Estimates for ideal, clean interfaces

| Formula | Theory | Remark | Work of separation W_sep [J/m2] |
|---|---|---|---|
| Pm-3m PaIr3(111) on R-3m MgB9N(0001) | estimated r2SCAN+rVV10 | this method failed a lab check: work of separation | 5.26 |